Properties predicted by machine learning for materials that may not exist (not first-principles results):

Task: estimate the ML-r2SCAN+rVV10 result for Fe (110) on IrO₂ (101) (rutile structure) (remark: this method failed a lab check).
Answer: reversible work per unit area to separate the interface into two free surfaces 3.90 J m-2

Q: What does ML-r2SCAN+rVV10 give for Sc (0001) on Pt₂Si (100) (ThH2 structure) (remark: this method failed a lab check)?
A: The reversible work per unit area to separate the interface into two free surfaces is 4.35 J m-2.

Task: estimate the ML-r2SCAN+rVV10 result for Mo (110) on TaN (101̄1) (ε-TaN structure) (remark: this method failed a lab check).
Answer: reversible work per unit area to separate the interface into two free surfaces 4.12 J m-2

Q: What does ML-r2SCAN+rVV10 give for Pt (001) on CaTiO₃ (100) (orthorhombic perovskite structure) (remark: this method failed a lab check)?
A: The reversible work per unit area to separate the interface into two free surfaces is 1.22 J m-2.

Q: What does ML-r2SCAN+rVV10 give for Sb (0001) on Mo₅Si₃ (101) (W5Si3 structure) (remark: this method failed a lab check)?
A: The reversible work per unit area to separate the interface into two free surfaces is 1.73 J m-2.

Task: estimate the ML-r2SCAN+rVV10 result for Sn (100) on HfN (001) (rock salt structure) (remark: this method failed a lab check).
Answer: reversible work per unit area to separate the interface into two free surfaces 1.79 J m-2

Task: estimate the ML-r2SCAN+rVV10 result for NiAl (110) on PbWO₄ (101) (scheelite structure) (remark: this method failed a lab check).
Answer: reversible work per unit area to separate the interface into two free surfaces 0.58 J m-2

Q: What does ML-r2SCAN+rVV10 give for Sb (0001) on Al₂O₃ (0001) (corundum structure) (remark: this method failed a lab check)?
A: The reversible work per unit area to separate the interface into two free surfaces is 0.42 J m-2.

Q: What does ML-r2SCAN+rVV10 give for Sr (001) on YF₃ (010) (β-YF3 structure) (remark: this method failed a lab check)?
A: The reversible work per unit area to separate the interface into two free surfaces is 0.45 J m-2.

Q: What does ML-r2SCAN+rVV10 give for Zn (0001) on PbWO₄ (101) (scheelite structure) (remark: this method failed a lab check)?
A: The reversible work per unit area to separate the interface into two free surfaces is 0.45 J m-2.

Q: What does ML-r2SCAN+rVV10 give for CuAu (101) on SiC (110) (zinc blende structure) (remark: this method failed a lab check)?
A: The reversible work per unit area to separate the interface into two free surfaces is 2.41 J m-2.

Task: estimate the ML-r2SCAN+rVV10 result for In (101) on PtSi (011) (MnP structure) (remark: this method failed a lab check).
Answer: reversible work per unit area to separate the interface into two free surfaces 1.62 J m-2

Q: What does ML-r2SCAN+rVV10 give for La (111) on B-terminated ReB₂ (0001) (rhenium diboride structure) (remark: this method failed a lab check)?
A: The reversible work per unit area to separate the interface into two free surfaces is 3.32 J m-2.

Task: estimate the ML-r2SCAN+rVV10 result for Sc (0001) on LiGaO₂ (100) (β-NaFeO2 structure) (remark: this method failed a lab check).
Answer: reversible work per unit area to separate the interface into two free surfaces 3.69 J m-2

Task: estimate the ML-r2SCAN+rVV10 result for Pt (111) on HfC (110) (rock salt structure) (remark: this method failed a lab check).
Answer: reversible work per unit area to separate the interface into two free surfaces 4.97 J m-2

Q: What does ML-r2SCAN+rVV10 give for Ni (111) on TiC (001) (rock salt structure) (remark: this method failed a lab check)?
A: The reversible work per unit area to separate the interface into two free surfaces is 3.44 J m-2.

Q: What does ML-r2SCAN+rVV10 give for Ru(0001) on B2O3(01−11) (trigonal boria structure) (remark: this method failed a lab check)?
A: The reversible work per unit area to separate the interface into two free surfaces is 0.62 J m-2.

Task: estimate the ML-r2SCAN+rVV10 result for Pt (111) on MoO₂ (100) (tugarinovite structure) (remark: this method failed a lab check).
Answer: reversible work per unit area to separate the interface into two free surfaces 1.72 J m-2

Q: What does ML-r2SCAN+rVV10 give for Rh (111) on Ta-terminated TaN (101̄1) (tungsten carbide structure) (remark: this method failed a lab check)?
A: The reversible work per unit area to separate the interface into two free surfaces is 5.36 J m-2.

Task: estimate the ML-r2SCAN+rVV10 result for Pt(001) on CaO(110) (rock salt structure) (remark: this method failed a lab check).
Answer: reversible work per unit area to separate the interface into two free surfaces 2.04 J m-2

Q: What does ML-r2SCAN+rVV10 give for Pd (001) on Pd-terminated PdCoO₂ (0001) (delafossite structure) (remark: this method failed a lab check)?
A: The reversible work per unit area to separate the interface into two free surfaces is 4.13 J m-2.

Q: What does ML-r2SCAN+rVV10 give for Os (0001) on LaScO₃ (001) (orthorhombic perovskite structure) (remark: this method failed a lab check)?
A: The reversible work per unit area to separate the interface into two free surfaces is 1.74 J m-2.

Q: What does ML-r2SCAN+rVV10 give for Sn (100) on Mo₂N (100) (anti-anatase structure) (remark: this method failed a lab check)?
A: The reversible work per unit area to separate the interface into two free surfaces is 2.14 J m-2.

Q: What does ML-r2SCAN+rVV10 give for Ru (0001) on V₂C (110) (ζ-Fe2N structure) (remark: this method failed a lab check)?
A: The reversible work per unit area to separate the interface into two free surfaces is 4.85 J m-2.